Machine-learning estimates, not calculations

## wurtzite AlN (space group P6_3mc, hexagonal), complex of a Fe-for-Al substitution and an interstitial vanadium atom
surrogate DFT-HSE06 results
binding energy for neutral defects (isolated defects minus complex): 2.52 eV

## C (space group Fd-3m), first-neighbour pair formed by In occupying one C site and Be on the C sublattice
surrogate HSE06 results
reaction energy gain for Be_C(-1) + In_C(0) → Be_C–In_C(-1): 4.84 eV

## zinc-blende GaAs (space group F-43m), Nb_Ga-Te_As complex
estimated HSE06 results
neutral complex dissociation energy: 0.32 eV

## α-Al2O3, +1 state of vacancy-assisted As on O sites (with V_O)
ML-predicted HSE06 results
diffusion barrier: 3.07 eV

## monoclinic HfO2, Ag on Hf's site next to W on Hf's site
surrogate HSE06 results
remark: shallow levels aren't counted
transition level below conduction band (+2/+1): 5.23 eV

## c-Si, first-neighbour pair formed by the Fe_i defect and one N atom in an interstitial position
surrogate HSE06 results
E_B (neutral): 1.46 eV

## 2H-WS2 (space group P63/mmc), gallium replacing a tungsten atom next to an extra, interstitial fluorine atom
ML-HSE06 results
binding energy with pair and constituents neutral: 0.28 eV

## ZrSiO4, S_O bound to a nearest-neighbour O vacancy in charge state 0, zircon-type
surrogate r2SCAN results
rate-limiting migration barrier: 4.03 eV

## hafnon, HfSiO4, complex of a P atom occupying a Si site and Zn on the Hf site
estimated HSE06 results
fixed-charge binding energy (q = 0): 0.67 eV

## monoclinic ZrO2 (space group P21/c), H interstitial beside C replacing a Zr atom
surrogate HSE06 results
remark: shallow levels aren't counted
(-1/-3) level measured from the valence band maximum: 4.56 eV

## wurtzite GaN, Be_i-N_i pair
ML-predicted HSE06 results
binding energy with pair and constituents neutral: 3.25 eV

## 4H-SiC, substitutional B on the Si sublattice beside an Al_C substitution
ML-predicted HSE06 results
remark: shallow levels aren't counted
-1/-2 level, VBM-referenced: 2.52 eV

## zinc-blende InP, nearest-neighbor pair of a Fe_In substitution and iron replacing an indium atom
estimated HSE06 results
charge-neutral pair binding energy: 0.15 eV

## beta-Ga2O3 (space group C2/m), nearest-neighbour pair of one Ti atom in place of a host Ga atom and one K atom in an interstitial position
ML-predicted HSE06 results
pair binding energy (Ti_Ga(0) + K_i(+1) → Ti_Ga–K_i(+1)): 0.07 eV

## BN (space group F-43m), single P atom replacing B as a nearest neighbour of Si substituting for B
ML-HSE06 results
binding energy (positive if they attract) (Fermi level at the valence band's top): -1.59 eV

## wurtzite BeO (space group P63mc), Mg substituting for Be next to a Zn atom occupying a Be site
surrogate HSE06 results
complex binding energy, Mg_Be(0) + Zn_Be(+1) → Mg_Be–Zn_Be(+1): 0.14 eV

## Hf0.5Zr0.5O2 in hafnia's polar orthorhombic form, with Hf and Zr in alternate (001) planes, Li on Zr's site next to a vacancy of Zr
ML-HSE06 results
binding energy when E_F lies at the conduction band's bottom: -1.24 eV

## Ge (space group Fd-3m), vacancy-mediated lithium diffusion, diamond-cubic, on Ge's site, paired with a vacancy of Ge, charge -2
ML-predicted r2SCAN results
migration barrier: 1.21 eV

## crystalline InGaZnO4, with Ga and Zn ordered in rows, nearest-neighbor pair of Y substituting for Zn and a Li atom occupying a Zn site
surrogate HSE06 results
neutral-state association energy: 2.9 eV